Approximate values: calculated results with some random noise added.

Modelling a F–O defect pair (F(i)–O(i)) in 4H-silicon carbide (P63mc) with approximate HSE06, one finds that the binding energy Eb (isolated defects minus complex) for EF at midgap is 0.87 eV.
For Pm-3m SrTiO3(100) on P4/nmm SnO(001), we find the approximate r2SCAN+rVV10 with HSE06 band edges conduction band offset of SrTiO3 with respect to SnO to be 0.8 eV.
Applied to O_As or O_P at the In0.5Ga0.5P/GaAs(001) interface (at a coverage of 1.56 × 10¹⁴ atoms cm⁻²), approximate r²SCAN gives the partitioning energy (bulk In0.5Ga0.5P minus bulk GaAs) as -0.58 eV.
Question: For cubic indium antimonide (110) grown on orthorhombic ZrGeTe4(010), what is the conduction band offset of InSb with respect to ZrGeTe4 in approximate r2SCAN+rVV10 with HSE06 band edges? Answer: about -0.86 eV.
For a vacancy–F defect pair (Va(Si)–F(i)) in silicon, approximate HSE06 gives the binding energy Eb (isolated defects minus complex) for neutral defects as 2.63 eV.
The approximate HSE06 binding energy Eb (isolated defects minus complex) for neutral defects for the Si–vacancy pair (Si(C)–Va(C)) in carbon (Fd-3m) is about 4.85 eV.
With the approximate r2SCAN with HSE06 band edges functional, the barrier height ΦBp for Mg5Ga2 on Si(110) (remark: this method failed its lab check) works out to about 0.6 eV.
At the approximate HSE06 + spin-orbit coupling level, the conduction band offset of Al0.5625Ga0.4375As0.0625Sb0.9375 with respect to GaSb for gallium antimonide/Al0.5625Ga0.4375As0.0625Sb0.9375, strained to GaSb (001) is about 0.30 eV.
